Estimated by a model fitted to DFT

Compound, Functional, Remark, Result
cubic Laves phase YRh2(111)/orthorhombic LaFeO3(110) stack, surrogate r2SCAN+rVV10, this method failed a lab check: work of separation, work of separation (WoS) 2.78 J/m²
monoclinic MoO2(10-1)/Cu3Au-type NbIr3(111) stack, surrogate r2SCAN+rVV10, -, work of separation (WoS) 2.79 J/m²
pyrite-type PdSb2(100)/orthorhombic CaCl2(100) stack, surrogate r2SCAN+rVV10, this method failed a lab check: work of separation, work of separation (WoS) 0.31 J/m²
Fm-3m LaMg3(110) on P-3m1 Sb2Te(0001), surrogate r2SCAN+rVV10, -, work of separation (WoS) 1.09 J/m²
rhombohedral Y2C(10-14)/cubic HoTl(100) stack, surrogate r2SCAN+rVV10, -, work of separation (WoS) 2.23 J/m²
tetragonal Sn(110)/orthorhombic YGe3(010) stack, surrogate r2SCAN+rVV10, -, work of separation (WoS) 1.84 J/m²
Pt3Sn(111) on NaCl(001) (rock salt structure), surrogate r2SCAN+rVV10, this method failed a lab check: a work of adhesion's change between two substrates, interfacial cleavage energy 0.39 J/m²
L12 VRh3(100)/cubic TiN(100) stack, surrogate r2SCAN+rVV10, -, work of separation (WoS) 3.07 J/m²